crystal & space group & theory & r2SCAN gap with the coupling [eV] \\
\hline
orthorhombic AuKNa$_{2}$O$_{2}$ & No. 58 & ML-r²SCAN + spin-orbit coupling & 2.50 \\
tetragonal O$_{16}$Rb$_{4}$ThW$_{4}$ & No. 88 & ML-r²SCAN + spin-orbit coupling & 5.00 \\
RbCaH3 & Pm-3m & ML-r²SCAN + spin-orbit coupling & 3.83 \\
cubic ClK$_{3}$O & No. 221 & ML-r²SCAN + spin-orbit coupling & 1.41 \\